Surrogate-model predictions

## rhombohedral PtTe (0001)/orthorhombic Ta$_{3}$N$_{5}$ (001)
ML-predicted r2SCAN+rVV10 results
remark: this method failed a lab check: work of separation
work of separation: 0.8 J/m²

## orthorhombic FeAl$_{6}$ (111)/cubic Rb$_{2}$O (110)
ML-predicted r2SCAN+rVV10 results
remark: this method failed a lab check: work of separation
work of separation: 1.6 J/m²

## hexagonal MoP (10$\bar{1}$1)/orthorhombic Si$_{2}$N$_{2}$O (010)
ML-predicted r2SCAN+rVV10 results
remark: this method failed a lab check: work of separation
work of separation: 2.36 J/m²

## Pm-3m MgPd(111) on P63/mmc Zr2InN(0001)
ML-predicted r2SCAN+rVV10 results
work of separation: 3.54 J/m²

## orthorhombic CsO (010)/cubic GaSb (111)A
ML-predicted r2SCAN+rVV10 results
work of separation: 0.73 J/m²

## cubic Ni$_{3}$Si (111)/cubic FeNi$_{3}$ (100)
ML-predicted r2SCAN+rVV10 results
work of separation: 4.58 J/m²

## Fe (110) deposited on FeB-type TiB (101)
ML-predicted r2SCAN+rVV10 results
remark: this method has passed no lab check, and failed one on pairs that react
work of separation: 4.44 J/m²

## tetragonal W$_{2}$B (101)/orthorhombic Cr$_{3}$C$_{2}$ (001)
ML-predicted r2SCAN+rVV10 results
work of separation: 5.35 J/m²

## V (110) deposited on TiO2-terminated cubic perovskite-type BaTiO$_{3}$ (001)
ML-predicted r2SCAN+rVV10 results
remark: this method failed a lab check: a work of adhesion's change between two substrates
work of separation: 3.42 J/m²

## Cmcm Ca3VN3(010) on P41212 SiO2(101)
ML-predicted r2SCAN+rVV10 results
work of separation: 2.64 J/m²

## orthorhombic Hf$_{3}$AlN (010)/tetragonal NbAs (001)
ML-predicted r2SCAN+rVV10 results
work of separation: 4.61 J/m²

## hexagonal GaN (11$\bar{2}$0)/monoclinic HfZrO$_{4}$ (102) [ferroelectric hafnia (210)]
ML-predicted r2SCAN+rVV10 results
work of separation: 1.58 J/m²

## P42/mnm RuO2(110) on Pm-3m LuMg(111)
ML-predicted r2SCAN+rVV10 results
work of separation: 5.26 J/m²

## P63/mmc Ta2GaC(0001) on P21/m Ir4Si5(100)
ML-predicted r2SCAN+rVV10 results
work of separation: 4.09 J/m²

## tetragonal CaZnF$_{4}$ (112)/tetragonal CuPN$_{2}$ (110)
ML-predicted r2SCAN+rVV10 results
work of separation: 1.11 J/m²

## hexagonal Co (10$\bar{1}$1)/orthorhombic Nb$_{2}$C (100)
ML-predicted r2SCAN+rVV10 results
work of separation: 3.33 J/m²